Estimated by a model fitted to DFT

Task: estimate the ML-predicted r²SCAN+rVV10 result for the ZrSi(111)/Cr(100) interface.
Answer: ideal work of separation 2.53 J/m^2

Q: What does ML-predicted r²SCAN+rVV10 give for the Pd3B(010)/TaB2(0001) interface?
A: The ideal work of separation is 3.97 J/m^2.